# Values estimated by a neural network for known or invented materials

With ML-DFT (r2SCAN), we obtain for LaHfO₂N oxynitride perovskite a high-frequency dielectric constant ε∞ (r2SCAN) of 6.09. With ML-DFT (r2SCAN), we obtain for Bi1 Fe3 Sb2 Ta3 (P3m1, #156) an electronic contribution to the dielectric constant of 21.6. Calculations on Na2S (Cmcm) with ML-DFT (r2SCAN) yield an electronic contribution to the dielectric constant of 3.33. With ML-hybrid DFT (HSE06), we obtain for ordered Ba₀.₅Sr₄Ca₀.₅Si₂Se₄ (P2₁/m, #11) an electronic contribution to the dielectric constant of 5.79. Calculations on H2 In2 La2 Li2 O18 P4 (P1̄, #2) with ML-DFT (r2SCAN) yield a high-frequency dielectric constant ε∞ (r2SCAN) of 2.99. With ML-r²SCAN and r²SCAN+rVV10, we obtain for Au2 Cu1 Te4 V1 (P4̄2m, #111) an electronic contribution to the dielectric constant of 11.5. With ML-DFT (r2SCAN), we obtain for Ag3 I7 Pb2 (Cmc2₁, #36) a high-frequency dielectric constant ε∞ (r2SCAN) of 5.97. Calculations on Ge2 Nb1 O13 Ra2 Y3 (P1̄, #2) with ML-DFT (r2SCAN) yield a high-frequency dielectric constant ε∞ (r2SCAN) of 3.74. With ML-DFT (r2SCAN), we obtain for Au1 O6 Y3 (P2/m, #10) an electronic contribution to the dielectric constant of 4.72. With ML-hybrid DFT (HSE06), we obtain for Na2 O13 W2 Zn6 (P3, #143) an electronic contribution to the dielectric constant of 3.34. Calculations on ordered KGeTa₀.₅Nb₀.₅O₅ (P1̄, #2) with ML-DFT (r2SCAN) yield an electronic contribution to the dielectric constant of 3.62. With ML-r²SCANh, we obtain for Ag2 Al1 P1 Se4 (I4̄, #82) an electronic contribution to the dielectric constant of 7.25.